Machine-learning estimates, not calculations

With surrogate HSE06, we obtain for the nearest-neighbour configuration of Ag at a site normally held by Si and the Cl interstitial in silicon a binding energy (positive if they attract) (between neutral defects) of 1.56 eV. With ML-estimated HSE06, we obtain for Se on N's site next to interstitial H in wurtzite GaN a complex binding energy for total charge +2 of -0.51 eV. Calculations on I migration by the interstitial mechanism in CaF2 (space group Fm-3m) (fluorite-type, charge +1) with surrogate r2SCAN yield a kinetic barrier to long-range diffusion of 1.14 eV. Calculations on the 1NN complex of interstitial Co with the V_O defect in sinoite (Si2N2O) with ML-HSE06 yield a binding energy at E_F = the valence band's top of -1.53 eV. With surrogate HSE06, we obtain for the nearest-neighbour configuration of S substituting for C and the As-on-C substitution in 4H-SiC (remark: shallow levels aren't counted) a E_C − ε(+3/+2) of 0.99 eV. With ML-estimated HSE06, we obtain for mobile interstitial Ba carrying total charge +2 in La2O3 (hexagonal) a hopping barrier for long-range diffusion of 1.31 eV. With ML-estimated HSE06, we obtain for Ca on Zn's site next to interstitial Zn in ZnTe (space group F-43m) (remark: shallow levels aren't counted) an energy of the +2/0 transition above the valence band top of 1.36 eV. Calculations on an interstitial C atom and interstitial F side by side in fluorite CeO2 with estimated HSE06 (remark: shallow levels aren't counted) yield a -1/-3 thermodynamic level (from VBM) of 3.21 eV. Calculations on the first-neighbour pair formed by P on the Hf sublattice and an interstitial Co atom in polar orthorhombic HfO2 with ML-HSE06 yield a binding energy (positive if they attract) (P_Hf(+1) + Co_i(+3) → P_Hf–Co_i(+4)) of 0.61 eV. Calculations on the first-neighbour pair formed by one Se atom in place of a host C atom and Mg substituting for C in cubic diamond (C) with surrogate HSE06 yield a binding energy of the complex formed via Mg_C(-1) + Se_C(+2) → Mg_C–Se_C(+1) of 4.51 eV. Calculations on interstitial O in the first coordination shell of an interstitial Ni atom in monoclinic ZrO2 (space group P21/c) with ML-predicted HSE06 yield a binding energy of the complex formed via Ni_i(+1) + O_i(-2) → Ni_i–O_i(-1) of 0.83 eV. Calculations on substitutional Ta on the Hf site and the Ca_Hf substitutional defect side by side in HfZrO4 (space group Pc) (an ordered alloy) with surrogate HSE06 yield a binding energy (attraction positive) for Ca_Hf(-2) + Ta_Hf(-3) → Ca_Hf–Ta_Hf(-5) of -0.67 eV. With ML-HSE06, we obtain for a complex of the Cu_i defect and the Ge_Y substitutional defect at nearest-neighbour separation in bixbyite Y2O3 (remark: shallow levels aren't counted) an energy of the -2/-3 transition above the valence band top of 5.51 eV. With ML-HSE06, we obtain for Al on Si's site next to interstitial Fe in zinc-blende SiGe (an ordered alloy) (remark: shallow levels aren't counted) a transition level for +1/0 relative to the VBM of 0.02 eV. Calculations on Si replacing a Ge atom paired with an extra, interstitial N atom in germanium with ML-predicted HSE06 yield a binding energy for Si_Ge(0) + N_i(+1) → Si_Ge–N_i(+1) of 0.5 eV. Calculations on La(i) with charge +3 in orthorhombic YF3 with ML-predicted r2SCAN yield a rate-limiting migration barrier of 1.98 eV. Calculations on Cl at an O site paired with an extra, interstitial N atom in wurtzite ZnO with estimated HSE06 yield a defect-pair binding energy for Cl_O(+1) + N_i(-1) → Cl_O–N_i(0) of 0.59 eV. With ML-predicted HSE06, we obtain for C substituting for B as a nearest neighbour of the Ta-on-B substitution in h-BN (remark: shallow levels aren't counted) a transition level above valence band (-1/-2) of 5.37 eV. Calculations on In_int(+1) in SnO2 (rutile) with surrogate r2SCAN yield an energy barrier for diffusion (excluding formation) of 0.74 eV. With ML-r2SCAN, we obtain for Ge substituting Ir and migrating via a Ir vacancy in fcc Ir a migration enthalpy of 2.14 eV. With ML-estimated HSE06, we obtain for a complex of a Hf_Al substitution and a Fe atom at an interstitial site in corundum (Al2O3) (remark: shallow levels aren't counted) a ε(+4/+3) measured down from the conduction band edge of 7.11 eV. With ML-predicted r2SCAN, we obtain for I_O–V_O pair in charge state +3 in SnO (tetragonal) a migration energy of 1.77 eV. With ML-predicted HSE06, we obtain for the Te-on-As substitution paired with a single Fe atom replacing Ga at nearest-neighbour distance in zinc-blende GaAs (space group F-43m) a complex binding energy for total charge 0 of 0.59 eV. With ML-HSE06, we obtain for Re substituting for B paired with Si replacing a B atom in zinc-blende BAs a binding energy associated with Re_B(0) + Si_B(+1) → Re_B–Si_B(+1) of 0.12 eV.